Machine-learning estimates, not calculations

| Compound | Space group | System | Theory | Result |
|---|---|---|---|---|
| HfZrO4 | Pc, #7 | substitutional titanium impurity at the hafnium site adjacent to a substitutional gallium impurity at the zirconium site, an ordered alloy | ML-predicted HSE06 | binding energy (positive if they attract) (Ga_Zr(+1) + Ti_Hf(+1) → Ga_Zr–Ti_Hf(+2)) 0.19 eV |
| beta-Si3N4 | P63/m, #176 | substitutional rhenium impurity at the silicon site adjacent to a substitutional niobium impurity at the silicon site | ML-estimated HSE06 | binding energy (positive if they attract) (between neutral defects) 1.02 eV |
| m-HfO2 | - | substitutional phosphorus impurity at the hafnium site adjacent to a substitutional copper impurity at the hafnium site | ML-predicted HSE06 | binding energy (positive if they attract) (Cu_Hf(-3) + P_Hf(-3) → Cu_Hf–P_Hf(-6)) -0.88 eV |
| diamond cubic Si | Fd-3m | interstitial Mn next to interstitial O | surrogate HSE06 | binding energy (positive if they attract) (Mn_i(+1) + O_i(0) → Mn_i–O_i(+1)) 0.83 eV |
| sinoite (Si2N2O) | - | substitutional rhenium impurity at the silicon site adjacent to an oxygen-on-nitrogen antisite | ML-predicted HSE06 | binding energy (positive if they attract) (O_N(-1) + Re_Si(-2) → O_N–Re_Si(-3)) 1.01 eV |
| α-quartz GeO2 | - | substitutional magnesium impurity at the germanium site adjacent to a substitutional hafnium impurity at the germanium site | ML-estimated HSE06 | binding energy (positive if they attract) (between neutral defects) 0.96 eV |
| fluorite CaF2 | - | fluorine self-interstitial adjacent to a substitutional titanium impurity at the calcium site | surrogate HSE06 | binding energy (positive if they attract) (Ti_Ca(0) + F_i(-1) → Ti_Ca–F_i(-1)) 0.36 eV |
| wurtzite AlN | - | interstitial nickel atom adjacent to a substitutional carbon impurity at the aluminum site | ML-predicted HSE06 | binding energy (positive if they attract) (C_Al(+1) + Ni_i(+1) → C_Al–Ni_i(+2)) 0.69 eV |